ML estimates for materials that may not exist.

[ML-r²SCAN] CaMn₂Co₅ in R3̄m: ħω_p = 3.70 eV
[ML-r²SCAN] Sc₅Si₃B in P6₃/mcm: ħω_p = 2.42 eV
[ML-r²SCAN] LaMgIrZn₂ in Imm2: ħω_p = 4.63 eV
[ML-r²SCAN] HfNi₃Au₄ in P1̄: ħω_p = 3.63 eV
[ML-r²SCAN] CaY₂InN in P4/mmm: ħω_p = 0.93 eV
[ML-r2SCAN+rVV10] As₂Te₃ (arsenic telluride) in R3̄m: ħω_p = 1.89 eV
[ML-r²SCAN] La₈PdCu₂ in C2/m: ħω_p = 2.32 eV
[ML-r²SCAN] Mn₃Si (trimanganese silicide) in Fm3̄m: ħω_p = 3.60 eV